Values estimated by a neural network for materials that may not exist (not simulated directly):

Formula  Symmetry  Case  Theory  Remark  Ionization potential (IP) [eV]
As2Te3  R3c  (01-12) surface  ML-r2SCAN meta-GGA  -  5.0
Sr3(PO4)2  P21/c  (011) surface  ML-r2SCAN meta-GGA  -  5.2
cubic ordered Ba0.0625Sr0.9375O(110) slab  Im-3m, cubic  -  ML-r2SCAN meta-GGA  -  3.5
orthorhombic CaZn2S3(010) slab  Cmc2_1, orthorhombic  -  ML-r2SCAN meta-GGA  -  5.9
cubic K6SbH2I(221) slab  Fm-3m, cubic  -  ML-r2SCAN+rVV10  -  2.4
orthorhombic Sc2O2IBr(110) slab  Imm2, orthorhombic  -  ML-r2SCAN+rVV10  -  6.6
monoclinic K4Mg2SiP16(10-1) slab  P2_1, monoclinic  -  ML-r2SCAN meta-GGA  -  3.9
trigonal InAlWO6(10-10) slab  P321, trigonal  -  ML-r2SCAN+rVV10  -  7.6
BeZnSi2P4  I-42m  (103) surface  ML-r2SCAN meta-GGA  -  5.5
Ge2Nb2O7  P21  (011) surface  ML-r2SCAN+rVV10  -  6.4
tetragonal Ag3GaSiO5(001) slab  P-4, tetragonal  -  ML-r2SCAN meta-GGA  -  5.5
orthorhombic Ca3As4(001) slab  Fdd2, orthorhombic  -  ML-r2SCAN+rVV10  -  3.8
rhombohedral Na9Au3BiNb3O16(11-20) slab  R3m, rhombohedral  -  ML-r2SCAN meta-GGA  -  3.5
Zn21PtSe22  P-1  (001) surface  ML-r2SCAN meta-GGA  -  5.3
trigonal SrZrSe3(0001) slab  P-31m, trigonal  -  ML-r2SCAN+rVV10  -  5.2
monoclinic Ba2ZnSbP(10-1) slab  P2_1/m, monoclinic  -  ML-r2SCAN meta-GGA  -  3.4
RbLiMgSiS4  I-4  (100) surface  ML-r2SCAN+rVV10  -  6.2
rhombohedral Ge3Ir2S3(10-11) slab  R-3, rhombohedral  -  ML-r2SCAN+rVV10  -  5.0
Zr3O3N2  P-1  (101) surface  ML-DFT-LDA  -  5.6
HgAl2S4  I-4  (100) surface  ML-r2SCAN meta-GGA  -  6.6
tetragonal Cu2HgTiS4(100) slab  P-42m, tetragonal  -  ML-r2SCAN meta-GGA  -  5.2
tetragonal Ho2CaO4(213) slab  I-4, tetragonal  -  ML-r2SCAN meta-GGA  4f levels left out  4.8
monoclinic C8H3BrO4Zn(100) slab  P2_1/c, monoclinic  -  ML-GGA-PBEsol  -  6.3
SrLaAlS4  P21/m  (100) surface  ML-r2SCAN+rVV10  -  5.6